Formula & Method & Free energy change per solute atom on segregation from the bulk to grain boundaries [eV] \\
\hline
gallium in copper at 800 K & ML-r2SCAN & -0.2 \\
Ni in Ti at 750 K & ML-r2SCAN & -0.6 \\
calcium in platinum at 900 K & ML-r2SCAN & -0.7 \\
hafnium in copper at 700 K & ML-r2SCAN & -0.8 \\
nitrogen in titanium at 900 K & ML-r2SCAN & 0.0 \\
zirconium in nickel at 400 K & ML-r2SCAN & -1.2 \\
Br in Ti at 600 K & ML-r2SCAN & -0.5 \\
rhenium in nickel at 850 K & ML-r2SCAN & -0.2 \\
niobium in aluminum at 800 K & ML-r2SCAN & -0.4 \\
Nb in Al at 450 K & ML-r2SCAN & -0.4 \\
gold in nickel at 750 K & ML-r2SCAN & -0.6 \\
vanadium in tungsten at 700 K & ML-r2SCAN & -0.2 \\
Pt in Al at 800 K & ML-r2SCAN & -0.6 \\
oxygen in rhodium at 650 K & ML-r2SCAN & -1.2 \\
hydrogen in aluminum at 850 K & ML-r2SCAN & -0.2 \\
hydrogen in rhodium at 450 K & ML-r2SCAN & -0.4 \\
tin in palladium at 850 K & ML-r2SCAN & -0.2 \\
iodine in rhodium at 600 K & ML-r2SCAN & -1.3 \\
scandium in cobalt at 750 K & ML-r2SCAN & -0.8 \\
technetium in copper at 650 K & ML-r2SCAN & -0.3 \\
Sc in Mo at 900 K & ML-r2SCAN & -0.5 \\
oxygen in cobalt at 600 K & ML-r2SCAN & -1.0 \\
manganese in titanium at 600 K & ML-r2SCAN & -0.2 \\
Na in Mo at 850 K & ML-r2SCAN & -1.1 \\
Y in Ni at 700 K & ML-r2SCAN & -1.7 \\
zirconium in molybdenum at 450 K & ML-r2SCAN & -0.7 \\
calcium in palladium at 550 K & ML-r2SCAN & -0.6 \\
ruthenium in titanium at 600 K & ML-r2SCAN & -0.5 \\
fluorine in platinum at 800 K & ML-r2SCAN & -0.6 \\
zinc in aluminum at 650 K & ML-r2SCAN & -0.2 \\